Q: What does ML-r2SCAN meta-GGA give for Sc₁₁Pa₂Pd₄Rh (I4/mmm, No. 139)?
A: The reflectivity at the dip wavelength is 42.4 %.

Q: What does ML-r2SCAN meta-GGA give for CaRh₆Sn₃Ge (P-6m2, No. 187)?
A: The Debye temp. is 334 K.

Q: What does ML-r2SCAN meta-GGA give for La3Ti4GaC2S5 (R3m)?
A: The Debye temp. is 436 K.

Task: estimate the ML-r2SCAN meta-GGA result for Ba7Pt(BO3)6 (R-3).
Answer: electron Fröhlich coupling constant 11.7

Task: estimate the ML-r2SCAN+U result for Ba₂RhSbO₆ (C2/m, No. 12).
Answer: phonon free energy at 1000 K -266 meV atom⁻¹

Task: estimate the ML-r2SCAN shifted to the HSE06 gap result for Na₇LiRh₈O₁₆ (P4₂/mmc, No. 131).
Answer: optical absorption coefficient for vertical transitions at a wavelength of 589 nm 0.1 per μm

Task: estimate the ML-r2SCAN shifted to the HSE06 gap result for SrCeN₂ (R-3m, No. 166).
Answer: refractive index at 589 nm (E ⊥ c) 3.38

Task: estimate the ML-r2SCAN meta-GGA result for SrFeRuP₂ (I-4m2, No. 119).
Answer: average elastic wave velocity vm 3.15 km s⁻¹